Machine-learning estimates for known or invented materials (not first-principles results):

According to ML-r2SCAN+rVV10, amorphous Si44Ga35Mg21 oxynitride with 18% N (remark: a learned potential made the glass) has a tensile modulus of 110 GPa.
According to ML-r2SCAN+rVV10, melt-quenched amorphous Si0.72Zr0.28O2 (remark: a learned potential made the glass) has a tensile modulus of 69 GPa.
According to ML-r2SCAN+rVV10, melt-quenched amorphous Si0.03C0.28O0.04H0.65 (1.916 g/cc) (remark: a learned potential made the glass) has a tensile modulus of 88 GPa.
At the ML-r2SCAN level, amorphous Fe68B18N14 (remark: a learned potential made the glass; the modulus is about 15% above a fully relaxed glass's) shows a tensile modulus of 179 GPa.
According to ML-r2SCAN+rVV10, melt-quenched amorphous La0.72Ti0.12Al0.08Y0.08O1.56 (remark: a learned potential made the glass) has a tensile modulus of 86 GPa.
According to ML-r2SCAN+rVV10, melt-quenched amorphous aluminum zirconium oxynitride (Zr/(Al+Zr) = 0.47, N/(N+O) = 0.39) (remark: a learned potential made the glass) has a tensile modulus of 158 GPa.
According to ML-r2SCAN+rVV10, melt-quenched amorphous Ti0.38Ta0.34Al0.28O2.03 (remark: a learned potential made the glass) has a tensile modulus of 112 GPa.
At the ML-r2SCAN+rVV10 level, amorphous Si90Hf5Co5 oxide (remark: a learned potential made the glass) shows a tensile modulus of 68 GPa.
At the ML-r2SCAN+rVV10 level, melt-quenched amorphous Al0.58Ag0.12S0.3 (remark: a learned potential made the glass) shows a tensile modulus of 72 GPa.
According to ML-r2SCAN+rVV10, melt-quenched amorphous B0.48Al0.28Si0.19La0.05O1.59 (remark: a learned potential made the glass) has a tensile modulus of 57 GPa.
At the ML-r2SCAN+rVV10 level, amorphous Ge23Sb37Te40 (remark: a learned potential made the glass) shows a tensile modulus of 27.1 GPa.
According to ML-r2SCAN+rVV10, amorphous Sn61Ni15Zr14In10 oxide (remark: a learned potential made the glass) has a tensile modulus of 126 GPa.